Estimated by a model fitted to DFT

At the surrogate HSE06 level, a nearest-neighbor pair of a Ga_i interstitial and a Cu_i interstitial in α-GaN (remark: shallow levels aren't counted) shows a E(+2/0) − E_VBM of 2.7 eV.
At the ML-estimated HSE06 level, a complex of B replacing a Si atom and Sn replacing a Si atom in β-Si3N4 shows a fixed-charge binding energy (q = -3) of -0.59 eV.
At the surrogate r2SCAN level, vacancy-mediated K_C (V_C partner) with charge +1 in diamond shows a rate-limiting migration barrier of 8.36 eV.
At the surrogate HSE06 level, the first-neighbour pair formed by interstitial H and one Ti atom in place of a host B atom in cubic BN shows an association energy for Ti_B(0) + H_i(-1) → Ti_B–H_i(-1) of 1.59 eV.
At the ML-estimated HSE06 level, the Ag_Zr substitutional defect in the first coordination shell of one W atom in place of a host Hf atom in Hf0.5Zr0.5O2 in hafnia's polar orthorhombic form, with Hf and Zr in alternate (001) planes shows an energy gain upon Ag_Zr(0) + W_Hf(+2) → Ag_Zr–W_Hf(+2) of 0.36 eV.
According to ML-estimated r2SCAN, Cd migration by the vacancy mechanism in Si in Fd-3m (diamond-cubic, on Si's site, paired with a vacancy of Si, charge -2) has a kinetic barrier to long-range diffusion of 1.82 eV.
According to surrogate HSE06, F at a site normally held by O in the first coordination shell of the Na_i defect in bixbyite Sc2O3 (remark: shallow levels aren't counted) has a thermodynamic charge transition level (+2/0) from the valence band of 4.86 eV.
At the ML-HSE06 level, the 1NN complex of a single Zr atom replacing Zn with the Cu_Zn substitutional defect in wurtzite ZnO in P63mc (remark: shallow levels aren't counted) shows a thermodynamic +2/+1 level above the valence band of 1.85 eV.
According to surrogate HSE06, a vacant O site beside C at a Sn site in romarchite (SnO) (remark: shallow levels aren't counted) has a transition level above valence band (+2/+1) of 0.46 eV.
According to estimated HSE06, a nearest-neighbor pair of a fluorine interstitial and oxygen at a germanium site in zinc-blende SiGe (an ordered alloy) has a binding energy (positive if they attract) (O_Ge(0) + F_i(-1) → O_Ge–F_i(-1)) of 1.46 eV.
At the ML-HSE06 level, Be at an interstitial site as a nearest neighbour of the Ag_Ge substitutional defect in germanium shows a binding energy (positive if they attract) (Ag_Ge(-1) + Be_i(+2) → Ag_Ge–Be_i(+1)) of 1.27 eV.
According to ML-estimated r2SCAN, Mn_Sn bound to a nearest-neighbour Sn vacancy in the -1 charge state in SnO2 (rutile) has an activation energy for migration of 3.17 eV.
According to estimated HSE06, Al replacing an In atom paired with a vacancy on the Zn site in crystalline InGaZnO4, with Ga and Zn ordered in rows has a binding energy, neutral complex from neutral partners of 0.14 eV.
According to surrogate HSE06, the N_O-Li_i pair in alpha-Al2O3 has a stabilization energy of the pair in N_O(+1) + Li_i(+1) → N_O–Li_i(+2) of -0.17 eV.
According to ML-predicted HSE06, a complex of a hafnium atom at an interstitial site and an extra, interstitial nitrogen atom in monoclinic HfO2 in P21/c has a binding energy when E_F lies at mid-gap of 2.13 eV.
At the ML-predicted HSE06 level, B on Al's site next to La on Al's site in wurtzite AlN shows a binding energy for B_Al(+1) + La_Al(0) → B_Al–La_Al(+1) of 0.98 eV.
According to surrogate HSE06, the Ga vacancy adjacent to the Na interstitial in β-Ga2O3 in C2/m (remark: shallow levels aren't counted) has a transition level for 0/-1 relative to the VBM of 1.38 eV.
At the ML-estimated HSE06 level, an Ag_Hf substitution paired with Ta replacing a Hf atom in hafnon, HfSiO4 shows a binding energy of the pair in charge state -2 of 1.06 eV.
At the estimated r2SCAN level, the Te interstitial in charge state +2 in BAs in F-43m (zinc-blende) shows a diffusion barrier of 2.2 eV.
At the estimated r2SCAN level, the Nb_Ga–V_Ga complex carrying total charge -1 in GaAs in F-43m (zinc-blende) shows an activation energy for migration of 2.06 eV.
According to surrogate HSE06, an empty O lattice site with the Cr interstitial as its nearest neighbour in m-ZrO2 (remark: shallow levels aren't counted) has a ε(+4/+3) − E_V of 2.26 eV.
According to ML-estimated HSE06, phosphorus at an aluminum site next to a cobalt interstitial in rhombohedral LaAlO3 in R-3c has a defect-pair binding energy for P_Al(0) + Co_i(-1) → P_Al–Co_i(-1) of 1.06 eV.
According to ML-HSE06, a single Al atom replacing W paired with an empty Se lattice site at nearest-neighbour distance in 2H-WSe2 (remark: shallow levels aren't counted) has a transition level above valence band (-2/-3) of 1.1 eV.
According to ML-estimated HSE06, Cu in place of one Si atom beside Cl on the C site in 4H-SiC in P63mc has a defect-pair binding energy for Cl_C(+2) + Cu_Si(-2) → Cl_C–Cu_Si(0) of 4.05 eV.